Machine-learning estimates, not calculations

surrogate r2SCAN+rVV10 predicts that the TiO2-ended strontium titanate (001) (cubic perovskite type)–chromium(110) interface (remark: this method failed a lab check: a work of adhesion's change between two substrates) has a separation work of 2.2 J m-2.